Estimates, from a fitted model

For each compound: ML-estimated a lattice parameter [Å]; ML-estimated bulk modulus [GPa]; ML-estimated Debye temperature [K]
Sr2TeO (P4/nmm, #129) = 4.74 50.0 210
SrAu2S2 (I41/amd, #141) = 6.4 43.3 150
YH3CN3 (P63/m, #176) = 6.4 58 420
LiPrSi (I4/mmm) = 5.06 58 350
Ta3RhS6 (P6322, #182) = 5.72 104 290
Tb2NbO2 (I4/mmm, #139) = 3.84 134 330
SmSiAu (P63/mmc) = 4.34 100 280
Fe1.27Rh0.73P (P-62m, #189) = 7.4 186 380
Y2SeO2 (P-3m1, #164) = 3.81 114 420
Ca0.87Eu0.13B6 (Pm-3m, #221) = 4.71 156 790
KTmHf2S6 (R-3m, #166) = 5.70 33.0 220
Ce2N2O2Si (P-3m1, #164) = 5.20 134 420
SmMo6Br14 (Pn-3, #201) = 13.4 18.3 140
HoSn2Pb (Fm-3m, #225) = 4.63 56 150
Ag2.32Ga0.68 (P-62m, #189) = 6.4 96 210
MgRh3Sr2 (P63/mmc) = 6.22 82 240
BaNa2V2MgO8 (P-3m1, #164) = 5.47 71 430
MnLi6Te4 (P63mc, #186) = 8.2 28.9 220
N2H4RuO6 (I4/mmm, #139) = 8.0 21.4 280
Pr4NiPb (F-43m, #216) = 11.4 45.4 160
Li2IrF6 (P-3m1) = 4.71 45.3 330
RbNaSO4 (P31c, #159) = 6.09 34.1 340
H3NiYb (Pm-3m) = 3.69 97 400
Cu0.03Pd0.97 (Fm-3m, #225) = 4.48 190 280